ML-r2SCAN shifted to the HSE06 gap predicts that tetragonal La4CuAgPt2S12 in I-4 has a predicted optical absorption onset relative to Eg of 0.105 eV.
ML-r2SCAN+U shifted to the HSE06 gap gives triclinic Sr5Zn3Mn3Ti5O24 in P1 a predicted optical absorption onset relative to Eg of 0.223 eV.
ML-r2SCAN+rVV10 shifted to the HSE06 gap predicts that tetragonal Cs2LaYTe4 in P-42m has a predicted optical absorption onset relative to Eg of 0.354 eV.
ML-r2SCAN+rVV10 shifted to the HSE06 gap predicts that monoclinic Rb3TlCe2Se6 in C2/m has a predicted optical absorption onset relative to Eg of 0.173 eV.
ML-r2SCAN+rVV10 shifted to the HSE06 gap predicts that trigonal Cs4Li8LaCe3Sb8 in P-3m1 has a predicted optical absorption onset relative to Eg of 0.257 eV.
ML-r2SCAN+rVV10 shifted to the HSE06 gap predicts that orthorhombic BaNa2SnS4 in I222 has a predicted optical absorption onset relative to Eg of 0.267 eV.
ML-r2SCAN shifted to the HSE06 gap predicts that monoclinic K3Y2ScO6 in C2/m has a predicted optical absorption onset relative to Eg of 0.222 eV.
ML-r2SCAN+rVV10 shifted to the HSE06 gap gives hexagonal Ba2Mg2As2O in P63/mmc a predicted optical absorption onset relative to Eg of 0.397 eV.
ML-r2SCAN+rVV10 shifted to the HSE06 gap predicts that triclinic C13H6NiO5 in P-1 has a predicted optical absorption onset relative to Eg of 0.095 eV.
ML-r2SCAN+U shifted to the HSE06 gap predicts that tetragonal CoSbIrO6 in P42nm has a predicted optical absorption onset relative to Eg of 0.075 eV.
ML-r2SCAN shifted to the HSE06 gap predicts that triclinic NH4Zn4(NH3)(AsO4)3 in P-1 has a predicted optical absorption onset relative to Eg of 0.363 eV.
ML-r2SCAN shifted to the HSE06 gap gives monoclinic CuSrYS3 in C2/m a predicted optical absorption onset relative to Eg of 0.716 eV.
ML-r2SCAN shifted to the HSE06 gap gives TlVO2(IO3)2 in P21/c a predicted optical absorption onset relative to Eg of 0.075 eV.
ML-r2SCAN+rVV10 shifted to the HSE06 gap predicts that trigonal Cs3NaBe2F8 in P-3m1 has a predicted optical absorption onset relative to Eg of 0.191 eV.
ML-r2SCAN+rVV10 shifted to the HSE06 gap gives orthorhombic CH7ClCuP2O6 in Pnma a predicted optical absorption onset relative to Eg of 0.062 eV.
ML-r2SCAN shifted to the HSE06 gap predicts that monoclinic CaB2TeO6 in Cc has a predicted optical absorption onset relative to Eg of 0.103 eV.
ML-r2SCAN shifted to the HSE06 gap + spin-orbit coupling gives KCa2Ga5GeO12 in P21/m a predicted optical absorption onset relative to Eg of 0.198 eV.
ML-r2SCAN shifted to the HSE06 gap predicts that trigonal CeGe2O6 in P-3m1 has a predicted optical absorption onset relative to Eg of 0.138 eV.
ML-r2SCAN+rVV10 shifted to the HSE06 gap predicts that tetragonal LiGaGeSe4 in I-4 has a predicted optical absorption onset relative to Eg of 0.274 eV.
ML-r2SCAN+U shifted to the HSE06 gap predicts that trigonal Ti2ThO5 in P-3 has a predicted optical absorption onset relative to Eg of 0.137 eV.
ML-r2SCAN+U shifted to the HSE06 gap predicts that trigonal Ca2ZrMn8CuPdO16 in P3 has a predicted optical absorption onset relative to Eg of 0.099 eV.
ML-r2SCAN+rVV10 shifted to the HSE06 gap predicts that tetragonal PH4Br in P4/nmm has a predicted optical absorption onset relative to Eg of 0.134 eV.
ML-r2SCAN shifted to the HSE06 gap predicts that monoclinic LuScAl6VIn5O22 in C2 has a predicted optical absorption onset relative to Eg of 0.086 eV.
ML-r2SCAN+rVV10 shifted to the HSE06 gap predicts that rhombohedral Rb3TaS3Se in R3m has a predicted optical absorption onset relative to Eg of 0.049 eV.